# Approximate values from a learned model (not first-principles results)

Calculations on BaB2N2H10 in bilayer form with ML-r2SCAN+rVV10 (remark: this method failed a lab check) yield a work of separation of 0.28 J/m².
Calculations on Hf2Mo2B3 [C2/m] with ML-r²SCAN yield a formation energy of -0.7 eV/atom.
Calculations on the W(100)/1L-SnS2 contact with ML-r2SCAN+rVV10 with HSE06 band edges (remark: this method failed a lab check) yield an electron barrier of 0.7 eV.
With ML-r2SCAN+rVV10 with HSE06 band edges, we obtain for the interface between TiN(001) and AlF3(11−20) an electron barrier of 1.5 eV.
With ML-r²SCAN, we obtain for GaAl2Te3 [C2/m] a static dielectric constant of 9.
Calculations on BaMgZr2Te2O12 [P312] (temperature: 300) with ML-r²SCAN yield a mean lattice thermal conductivity with one isotope of each element at 300 K by the Boltzmann equation in r2SCAN of 3 W/(m K).
With an ML model of a dielectric-dependent hybrid + spin-orbit coupling, we obtain for a LaAl0.75In0.25O3/Ba0.5Sr0.5TiO3 heterostructure, strained to SrSnO3 (001) (remark: this method failed a lab check) an electron barrier from the first layer into the second of -2.6 eV.
Calculations on a NbPrN2(11-20) slab [R-3m, No. 166] with an ML model of the study of adsorption in HSE06 (starting from r2SCAN+rVV10's structures) yield an adsorption energy of O by HSE06 of -1.6 eV.
Calculations on a-Zn16Si10.2W6.9Sn3.3O63.6 with ML-r2SCAN+rVV10 (remark: a learned potential made the glass) yield a formation energy of -2.2 eV/atom.
With ML-r2SCAN+rVV10, we obtain for a film of NiB(010) on Pt2Si(101) (remark: this method failed a lab check) a work of separation of 2.4 J/m².
Calculations on a-Si13.7Al13.7Ta8.6O53.1N10.9 with an ML model of a learned potential yield a density of 4.1 g/cm³.
Calculations on a S vacancy in Mg6LuKS8 [P-3m1, No. 164] with ML-r2SCAN with HSE06 band edges (remark: further charges may be stable) yield a transition level above valence band (+1/0) of 2.6 eV.
Calculations on V2W3O14 [Pmmn] with ML-DD-r2SCANH with spin-orbit coupling yield a predicted band gap of 2.7 eV.
With ML-r2SCAN+rVV10, we obtain for a film of Sc2Se3(001) on GaP(110) (remark: this method failed a lab check) a work of separation of 1.1 J/m².
Calculations on Cu2Ga2HfCs6O9 [P-62m, No. 189] (for T = 300 K) with ML-r²SCAN yield an isotopically pure lattice thermal conductivity of 1.0 W/(m K).
With ML-r2SCAN+rVV10, we obtain for Ti3PaO6 [R3, No. 146] a shear modulus of 70 GPa.
With ML-r²SCAN, we obtain for a neutral N vacancy in PdIrBa2N [P4/mmm, No. 123] (in the nitrogen-rich limit) a formation energy of 3.1 eV.
Calculations on Ca3Ba3Li8Si4P12 [C2, No. 5] with ML-r²SCAN yield an electronic permittivity by r2SCAN of 7.7.
Calculations on Y3Zr on amorphous ZrO2 with ML-r²SCAN (remark: a learned potential made the glass; this method failed a lab check) yield an effective work function of 3.6 eV.
With an ML model of a learned potential, we obtain for a-Si20.7Sc19.8O36.3N23.2 a density of 3.3 g/cm³.
Calculations on a-SiO2/(In,Rb)Ox/a-HfO2 (In:Rb = 50:50 in the interlayer) with ML-r²SCAN (remark: a learned potential made the glass; this method failed a lab check; the HfO2 is largely crystalline) yield a threshold shift of -1.20 V.
With ML-r2SCAN with HSE06 band edges, we obtain for interstitial H in Fe3SrCsO6 [P21, No. 4] (remark: further charges may be stable) a transition level above valence band (+1/0) of 2.9 eV.
Calculations on a Cr4Lu2SiSe5(1 0 -1) slab [C2/m, No. 12] with ML-r²SCAN yield a work function of 4.1 eV.
Calculations on PbSr5S6 [C2/m, No. 12] with ML-r2SCAN+rVV10 yield a shear modulus of 35 GPa.
Calculations on amorphous Hf52Al48 oxynitride with 11% N with ML-r2SCAN+rVV10 (remark: a learned potential made the glass) yield a density of 7.1 g/cm³.
With ML-r²SCAN, we obtain for K2B12H12 (potassium dodecahydrododecaborate) [Fm-3, No. 202] (for T = 300 K) an isotopically pure lattice thermal conductivity of 1.2 W/(m K).
With ML-r²SCAN, we obtain for cobalt-zirconium-nickel metallic glass (66 at.% Co, 20 at.% Zr and 14 at.% Ni) (remark: a learned potential made the glass) a density of 8.3 g/cm³.
With ML-r2SCAN+rVV10, we obtain for As6O13 [P21/m, No. 11] a bulk modulus of 52 GPa.
With ML-r2SCAN+rVV10 with HSE06 band edges, we obtain for InNbO4(010) covered by RuAl(110) (remark: this method failed a lab check) an electron barrier of 1.2 eV.
Calculations on the Ir(111)/1L-SnSe2 contact with ML-r2SCAN+rVV10 with HSE06 band edges (remark: this method failed a lab check) yield an electron barrier of 0.1 eV.
With ML-r²SCAN, we obtain for the interchange of one Co atom and one C atom in Co48Si23C [Pm, No. 6] (charge: 0) an energy to exchange two nearby atoms of 0.9 eV.
Calculations on the interface between Al(111) and YF3(010) with ML-r2SCAN+rVV10 with HSE06 band edges yield an electron barrier of 3.0 eV.